Estimates for ideal, clean interfaces

According to ML-r2SCAN+rVV10, the Mo3Te4(01-12)/TiO2(100) [P42/mnm] interface (remark: this method failed a lab check: work of separation) has a work of separation of 0.16 J/m2.

At the ML-r2SCAN+rVV10 level, the TaNi3(010)/Pt(100) interface shows a work of separation of 5.24 J/m2.

According to ML-r2SCAN+rVV10, the Ni2B(101)/AlInAs2(100) [zincblende (110)] interface (remark: this method failed a lab check: work of separation) has a work of separation of 2.55 J/m2.

According to ML-r2SCAN+rVV10, the PrCd(100)/CuScO2(11-22) interface (remark: this method failed a lab check: work of separation) has a work of separation of 2.52 J/m2.